Compound & Space group & Functional & Conduction-band effective mass [m₀] \\
\hline
I3InRb2 & C2/m & ML-r2SCAN+rVV10 & 0.7 \\
F4In2MgO2 & P4_2/mnm & ML-r2SCAN+rVV10, without spin-orbit coupling, over all directions & 0.4 \\
DyF8InTbY & P-3m1 & ML-r²SCAN & 0.8 \\
CaCs2O7V2 & R32 & ML-r²SCAN & 5 \\
FeGe2O6Sr & C2/c & ML-r2SCAN+U & 0.4 \\
BiInO3 (bismuth indate) & P-1 & ML-r²SCAN & 0.8 \\
Rb2AlF5 (rubidium pentafluoroaluminate) & P4/mmm & ML-r²SCAN & 0.6 \\
CaNi7O14 & R-3 & ML-r2SCAN+U & 3 \\
Co3(PO4)2 & P21/c & ML-r2SCAN+U & 27 \\
HfW2O8 (hafnium tungstate) & Pmn2_1 & ML-r²SCAN & 1.1 \\
Ca2Fe8Se7 & Pmn21 & ML-r²SCAN & 4 \\
Al3Gd3S2Se21Sr6W4 & Cmc2_1 & ML-r2SCAN+rVV10 & 3 \\